Task: estimate the ML-HSE06 result for Gd2WSeO9 (P-1, triclinic).
Answer: ε_∞ 3.80

Q: What does ML-r2SCAN and r2SCAN+rVV10 give for MgMn2Zn2S5 (magnesium manganese zinc sulfide) (I41cd, tetragonal)?
A: The ε_∞ is 5.13.

Q: What does ML-r2SCAN give for Li3LaN2 (lithium lanthanum nitride) (P-3m1, trigonal)?
A: The ε_∞ is 6.76.

Q: What does ML-r2SCAN+U and HSE06 give for Na2Li3FeO4 (sodium lithium iron oxide) (P21/c, monoclinic)?
A: The ε_∞ is 2.97.

Q: What does ML-r2SCAN+U and HSE06 give for NaMgBeF5 (sodium magnesium beryllium fluoride) (P-1, triclinic)?
A: The ε_∞ is 1.86.

Task: estimate the ML-HSE06 result for CsZr2(AsO4)3 (R-3c, rhombohedral).
Answer: ε_∞ 2.90

Task: estimate the ML-r2SCAN and r2SCAN+rVV10 result for Sr4La4Cu4Te9Se3 (Pnma).
Answer: ε_∞ 8.6

Q: What does ML-r2SCAN give for AgGdO2 (silver gadolinium oxide) (P21/c, monoclinic)?
A: The ε_∞ is 5.16.